Estimates for ideal, clean interfaces

crystal	functional	work per unit area to separate the interface into two free surfaces [J/m^2]
β-Co(100) covered by Pd$_{3}$Sn(100)	ML-r2SCAN+rVV10	3.64
ScNiSb(110) covered by KBiS$_{2}$(10$\bar{1}$4)	ML-r2SCAN+rVV10	1.06
Cu$_{3}$NbS$_{4}$(100) covered by Ba$_{2}$HfS$_{4}$(001)	ML-r2SCAN+rVV10	0.77
Im-3m V(110) on Cmcm LaRh(001)	ML-r2SCAN+rVV10	3.12
SrRuO$_{3}$(100) covered by TiSb$_{2}$(101)	ML-r2SCAN+rVV10	2.3
Au(110) covered by Co$_{2}$MnGa(110)	ML-r2SCAN+rVV10	3.12
Mo$_{2}$N(100) covered by Ni$_{2}$B(101)	ML-r2SCAN+rVV10	3.8
CuSbS$_{2}$(001) covered by FeSe$_{2}$(101)	ML-r2SCAN+rVV10	0.42
Hf$_{2}$Ge(101) covered by MoP(10$\bar{1}$1)	ML-r2SCAN+rVV10	3.79
hexagonal Co(0001) covered by NbB(001)	ML-r2SCAN+rVV10	4.18
P63/mcm Zr5Ge3(10-10) on Pm-3m RuAl(100)	ML-r2SCAN+rVV10	5.34
YAg(111) covered by HfN(100)	ML-r2SCAN+rVV10	1.86